# Machine-learning estimates for known or invented materials

Q: What does ML-r2SCAN with HSE06 band edges give for a Ca atom occupying a Zn lattice site (Ca_Zn) in spinel Sc2ZnO4 (in the growth that favours it most) (remark: further charges may be stable)?
A: The defect formation energy E^f for a mid-gap Fermi level is 1.01 eV.

Task: estimate the ML-r2SCAN with HSE06 band edges result for an O monovacancy (V_O) in CaSnB2O6 (R-3, no. 148) (in the growth that favours it most) (remark: further charges may be stable).
Answer: defect formation energy E^f for a mid-gap Fermi level 2.33 eV